Learned estimates of DFT results for real and hypothetical materials (not first-principles results)

AgHg2GaSe4 (I-42m), Li on Hg's site
functional: ML-r2SCAN with HSE06 band edges
remark: further charges may be stable
trap depth E_c − E_t (0/-): 0.5 eV

ZrO2 (P21/c), Ti on Zr's site
functional: ML-HSE06
remark: further charges may be stable
trap depth E_c − E_t (0/-): 1.4 eV

Li21Ca2PN7F9 (Ibca), vanadium substitutional on Li
functional: ML-DD-RSH-CAM
remark: further charges may be stable
trap depth E_c − E_t (0/-): 0.8 eV

SZn2GaSe4 (I-42m), S-on-Zn antisite defect
functional: ML-HSE06
remark: further charges may be stable
trap depth E_c − E_t (0/-): 0.4 eV

BaPt2S3 (P4_12_12), Cl substitutional on S
functional: ML-DD-RSH-CAM
remark: further charges may be stable
trap depth E_c − E_t (0/-): 0.4 eV

Li2HfN2 (P6_3mc), N interstitial
functional: ML-r2SCAN with HSE06 band edges
remark: further charges may be stable
trap depth E_c − E_t (0/-): 1.5 eV

InAsS4 (I-4), C substitutional on As
functional: ML-HSE06
remark: further charges may be stable
trap depth E_c − E_t (0/-): 1.9 eV

RhPSe (P213), As on Se's site
functional: ML-r2SCAN with HSE06 band edges
remark: further charges may be stable
trap depth E_c − E_t (0/-): 1.8 eV

NaAl(CO3)(OH)2 (Imma), vacancy on the Na sublattice
functional: ML-r2SCAN with HSE06 band edges
remark: further charges may be stable
trap depth E_c − E_t (0/-): 5.5 eV

BaF2 (Fm-3m), H in an interstitial position
functional: ML-HSE06
remark: further charges may be stable
trap depth E_c − E_t (0/-): 2.9 eV

Cu3GeS4 (Cm), Ge-on-Cu antisite defect
functional: ML-r2SCAN with HSE06 band edges
remark: further charges may be stable
trap depth E_c − E_t (0/-): 0.1 eV

NaMgScTe3 (R3m), vacancy on the Na sublattice
functional: ML-HSE06
remark: further charges may be stable
trap depth E_c − E_t (0/-): 1.5 eV

In2Si2O7 (C2/m), Cl substitutional on O
functional: ML-HSE06
remark: further charges may be stable
trap depth E_c − E_t (0/-): 0.3 eV

Ag2CdGeSe2S2 (C2), Ni on Cd's site
functional: ML-HSE06
remark: further charges may be stable
trap depth E_c − E_t (0/-): 0.2 eV

BeCO3 (R-3c), Pt substitutional on Be
functional: ML-r2SCAN with HSE06 band edges
remark: further charges may be stable
trap depth E_c − E_t (0/-): 1.9 eV

Ca5Al2P6 (Pbam), C on P's site
functional: ML-HSE06
remark: further charges may be stable
trap depth E_c − E_t (0/-): 0.6 eV

AgZn2AlS4 (I-42m), Cr substitutional on Zn
functional: ML-HSE06
remark: further charges may be stable
trap depth E_c − E_t (0/-): 0.6 eV

WMgS4 (Cmm2), Ta substitutional on W
functional: ML-r2SCAN+rVV10 with HSE06 band edges
remark: further charges may be stable
trap depth E_c − E_t (0/-): 1.3 eV

Sr2ZnN2 (I4/mmm), N interstitial
functional: ML-r2SCAN with HSE06 band edges
remark: further charges may be stable
trap depth E_c − E_t (0/-): 0.5 eV

Ca5Zn7Ge2N20 (Pa-3), vacancy on the N sublattice
functional: ML-DD-RSH-CAM
remark: further charges may be stable
trap depth E_c − E_t (0/-): 1.0 eV

BaMgSi2S6 (C2/c), N substitutional on S
functional: ML-HSE06
remark: further charges may be stable
trap depth E_c − E_t (0/-): 3.0 eV

Zn2Ge2TeP3 (C2), O substitutional on P
functional: ML-r2SCAN with HSE06 band edges
remark: further charges may be stable
trap depth E_c − E_t (0/-): 0.8 eV

PtGa6Ge2O9 (Fm-3m), Nd substitutional on Pt
functional: ML-r2SCAN with HSE06 band edges
remark: further charges may be stable; 4f levels left out
trap depth E_c − E_t (0/-): 1.0 eV

ZnAlAsTe (R3m), C substitutional on As
functional: ML-HSE06
remark: further charges may be stable
trap depth E_c − E_t (0/-): 2.2 eV